Ga₂PtIr [Cmcm]
functional: ML-DFT (r2SCAN)
interband contribution to ε_2 at 0.75 eV: 23.5

Sn₂RhCuCa₂ [Pmc2₁]
functional: ML-DFT (r2SCAN)
interband contribution to ε_2 at 0.75 eV: 36.9

Be₃Ti₄Sc₉N₁₄ [P3̄m1]
functional: ML-DFT (r2SCAN)
interband contribution to ε_2 at 0.75 eV: 16.5

AlPt₆Li₃ [Cmmm]
functional: ML-DFT (r2SCAN)
interband contribution to ε_2 at 0.75 eV: 56

Ba₅La₃Ge₃Bi₆O₂₁ [P4mm]
functional: ML-DFT (r2SCAN)
interband contribution to ε_2 at 0.75 eV: 1.23

Sn₃NbRu₂Mg₃ [P6̄2m]
functional: ML-DFT (r2SCAN)
interband contribution to ε_2 at 0.75 eV: 33.7

Sm5Ti2Ga3Si2Ru4 [P4/mmm]
functional: ML-DFT (r2SCAN)
interband contribution to ε_2 at 0.75 eV: 29.7

AlTh₂Si₂ [Immm]
functional: ML-DFT (r2SCAN)
interband contribution to ε_2 at 0.75 eV: 36.0

Ga₄Al₇Mn₂Er₂ [P3̄m1]
functional: ML-DFT (r2SCAN)
interband contribution to ε_2 at 0.75 eV: 43.9

AgPd₂B [R3m]
functional: ML-DFT (r2SCAN)
interband contribution to ε_2 at 0.75 eV: 23.6

InRh₅Ni₄ [P4/mmm]
functional: ML-DFT (r2SCAN)
interband contribution to ε_2 at 0.75 eV: 68

Sc8Bi4AsRh4N3 [P1]
functional: ML-r2SCAN+rVV10
interband contribution to ε_2 at 0.75 eV: 21.5

K₄Mg₃Ni₃Sb₂Pd₄ [R3̄m]
functional: ML-DFT (r2SCAN)
interband contribution to ε_2 at 0.75 eV: 20.5

BaAgSrSi₂ [I4̄m2]
functional: ML-DFT (r2SCAN)
interband contribution to ε_2 at 0.75 eV: 13.4

Ag2Ga9Sn [P4/mmm]
functional: ML-DFT (r2SCAN)
interband contribution to ε_2 at 0.75 eV: 121

Sn₄Ag₄Y₃ [C2/m]
functional: ML-DFT (r2SCAN)
interband contribution to ε_2 at 0.75 eV: 21.8

Fr₈MgS₄ [I4/m]
functional: ML-DFT (r2SCAN)
interband contribution to ε_2 at 0.75 eV: 1.59

Tl₃Y₅ [P6₃/mcm]
functional: ML-DFT (r2SCAN)
interband contribution to ε_2 at 0.75 eV: 29.3

Nb4ZnGeS2 [P-6m2]
functional: ML-DFT (r2SCAN)
interband contribution to ε_2 at 0.75 eV: 48.0

Ta3Mn2Po3Pd20 [P-3m1]
functional: ML-DFT (r2SCAN)
interband contribution to ε_2 at 0.75 eV: 40.5

Os₄ThB₄ [I4₁/acd]
functional: ML-DFT (r2SCAN)
interband contribution to ε_2 at 0.75 eV: 15.9

RhBa₂N [P4/mmm]
functional: ML-r2SCAN+rVV10
interband contribution to ε_2 at 0.75 eV: 12.0

Zr2Ti2Zn [I4/mmm]
functional: ML-DFT (r2SCAN)
interband contribution to ε_2 at 0.75 eV: 50.4

Ho₉La₇Si₃N₈ [I4/mmm]
functional: ML-DFT (r2SCAN)
interband contribution to ε_2 at 0.75 eV: 19.3